# Values estimated by a neural network (not simulated directly)

With ML-r2SCAN, we obtain for cubic gold hafnium sulfide (AuHf2S4) (space group #227) an imaginary dielectric function ε_2 (interband only) at 0.5 eV of 12.

With ML-r2SCAN, we obtain for orthorhombic Sc-Mn-Ni compound Sc3MnNi5 (space group #38) an imaginary dielectric function ε_2 (interband only) at 0.5 eV of 74.